orthorhombic AlZn3 [Cmcm, #63] by ML-r2SCAN → interband ε2 (1.25 eV) 52.1
hexagonal La3Ir2RhMg3 [P-62m, #189] by ML-r2SCAN → interband ε2 (1.25 eV) 31.8
trigonal MgSc6Ga3Sn2Bi6 [P-3m1, #164] by ML-r2SCAN → interband ε2 (1.25 eV) 27.4
monoclinic BaHf3Mg14Cu3Pt3 [C2/m, #12] by ML-r2SCAN → interband ε2 (1.25 eV) 30.4
triclinic Er3Sc4GaAu4 [P1, #1] by ML-r2SCAN → interband ε2 (1.25 eV) 29.9
cubic LiIr2Ge [Fm-3m, #225] by ML-r2SCAN → interband ε2 (1.25 eV) 4.20
orthorhombic AcTiAsSe2 [Cmcm, #63] by ML-r2SCAN → interband ε2 (1.25 eV) 10.2
monoclinic Ga8Bi15Ru4Au3 [Cm, #8] by ML-r2SCAN → interband ε2 (1.25 eV) 33.9
tetragonal RhIr3Cu2 [P4/mmm, #123] by ML-r2SCAN → interband ε2 (1.25 eV) 57.2
tetragonal Ta2IrAl3 [P4/mmm, #123] by ML-r2SCAN → interband ε2 (1.25 eV) 31.0
monoclinic Zn5Ga4Zr2 [C2/m, #12] by ML-r2SCAN → interband ε2 (1.25 eV) 38.5
Al4CuNi3Ge2Pt13Rh [Cmmm] by ML-r2SCAN → interband ε2 (1.25 eV) 39.6
monoclinic Sr2Ag2Al [C2/m, #12] by ML-r2SCAN → interband ε2 (1.25 eV) 24.1
monoclinic Mg2Ni2Ga [C2/c, #15] by ML-r2SCAN → interband ε2 (1.25 eV) 32.0
trigonal LaHfFe2GeRh4 [P3m1, #156] by ML-r2SCAN → interband ε2 (1.25 eV) 29.9
Y3Mg3Ir2Ag [P-62m] by ML-r2SCAN → interband ε2 (1.25 eV) 31.1
Y3AlC [Pm-3m] by ML-r2SCAN → interband ε2 (1.25 eV) 13.8
MnCuAu2 [Ibam] by ML-r2SCAN → interband ε2 (1.25 eV) 17.2
NbRu2V [Fm-3m] by ML-r2SCAN → interband ε2 (1.25 eV) 28.8
trigonal AlCu2 [P-3m1, #164] by ML-r2SCAN → interband ε2 (1.25 eV) 8.0
cubic Pd5Cu5B2 [F-43m, #216] by ML-r2SCAN → interband ε2 (1.25 eV) 35.2
tetragonal ScMnRh6 [P4/mmm, #123] by ML-r2SCAN → interband ε2 (1.25 eV) 57.8
tetragonal Mg6CaSn [P4/mmm, #123] by ML-r2SCAN → interband ε2 (1.25 eV) 39.7
tetragonal LaCoPdAl2 [P4/nmm, #129] by ML-r2SCAN → interband ε2 (1.25 eV) 29.8
In2Fe2Rh2O11 [Cmmm] by ML-r2SCAN+U → interband ε2 (1.25 eV) 5.32
Mg6AgSn2 [C2/m] by ML-r2SCAN → interband ε2 (1.25 eV) 40.4
ScCaGaAl [Pmmm] by ML-r2SCAN → interband ε2 (1.25 eV) 20.7
tetragonal Sr2Ir3InSn4 [P-4m2, #115] by ML-r2SCAN → interband ε2 (1.25 eV) 22.4
orthorhombic LaIn4Ag2Sn7 [Cmmm, #65] by ML-r2SCAN → interband ε2 (1.25 eV) 53.0
trigonal Zr10Ag7 [P-31m, #162] by ML-r2SCAN → interband ε2 (1.25 eV) 35.1
Mg3Y3Co4 [Amm2] by ML-r2SCAN → interband ε2 (1.25 eV) 31.1
monoclinic Mg8PtAg2 [C2/m, #12] by ML-r2SCAN → interband ε2 (1.25 eV) 21.9